Surrogate-model predictions

With estimated HSE06, we obtain for the Au_Ge substitutional defect and an interstitial F atom side by side in diamond-cubic Ge (space group Fd-3m) a binding energy (positive if they attract) (Au_Ge(-1) + F_i(+1) → Au_Ge–F_i(0)) of 0.68 eV.
Calculations on Cl at a C site next to a Sb atom occupying a C site in 4H-SiC with ML-HSE06 yield a binding energy when E_F lies at the conduction band's bottom of 0.41 eV.
Calculations on the Au_C-Mn_i pair in cubic diamond (C) with surrogate HSE06 yield an energy gain upon Au_C(-2) + Mn_i(+1) → Au_C–Mn_i(-1) of 5.29 eV.
Calculations on substitutional Ga on the Si sublattice beside C substituting for O in hafnon, HfSiO4 with ML-HSE06 yield a pair binding energy at total charge +3 of 3.33 eV.
Calculations on F on O's site next to Hf on Ti's site in rutile TiO2 with estimated HSE06 yield a pair binding energy for a Fermi level at mid-gap of -0.1 eV.
Calculations on a complex of substitutional O on the N sublattice and an extra, interstitial O atom in wurtzite GaN with ML-HSE06 yield a complex binding energy with E_F at mid-gap of 0.4 eV.
With ML-estimated HSE06, we obtain for the Hf-on-Zn substitution next to one Nb atom in place of a host Zn atom in zinc-blende ZnS a binding energy (positive if they attract) (between neutral defects) of 0.58 eV.
Calculations on a complex of Sc occupying one Ge site and B on the Ge sublattice at nearest-neighbour separation in SiGe, ordered as zinc blende (the real alloy is random) with surrogate HSE06 yield a binding energy for B_Ge(-1) + Sc_Ge(-1) → B_Ge–Sc_Ge(-2) of -0.15 eV.
With ML-HSE06, we obtain for Ga occupying one Ti site next to a single Na atom replacing Sr in tetragonal SrTiO3 (space group I4/mcm) a charge-conserving binding energy for Ga_Ti(-1) + Na_Sr(-1) → Ga_Ti–Na_Sr(-2) of -0.16 eV.
Calculations on a nearest-neighbor pair of a Sn_Ga substitution and substitutional sodium on the gallium sublattice in zinc-blende GaAs (space group F-43m) with ML-estimated HSE06 yield a binding energy evaluated at the valence band's top of 0.25 eV.
With surrogate HSE06, we obtain for the Zn_Zr-V_Zr pair in HfZrO4 (space group Pc) (an ordered alloy) a Fermi-level-dependent binding energy at the conduction band's bottom of -0.91 eV.
With estimated HSE06, we obtain for the Al-on-Zn substitution immediately neighbouring a vacant Zn site in zinc-blende ZnTe a binding energy of the pair in charge state 0 of 0.47 eV.
With estimated HSE06, we obtain for Be on Al's site next to Zr on Al's site in α-Al2O3 (space group R-3c) a pair binding energy (Be_Al(-1) + Zr_Al(+1) → Be_Al–Zr_Al(0)) of 0.81 eV.
Calculations on interstitial F paired with the Nb_Ca substitutional defect at nearest-neighbour distance in CaF2 (space group Fm-3m) with surrogate HSE06 yield a charge-conserving binding energy for Nb_Ca(-1) + F_i(-1) → Nb_Ca–F_i(-2) of -0.12 eV.
With ML-predicted HSE06, we obtain for the Be_Ga-Cu_i complex in β-Ga2O3 a binding energy with pair and constituents neutral of 4.09 eV.
Calculations on Ga on Mo's site next to Nb on Mo's site in bulk 2H-MoS2 with surrogate HSE06 yield a binding energy for Ga_Mo(0) + Nb_Mo(-1) → Ga_Mo–Nb_Mo(-1) of 0.06 eV.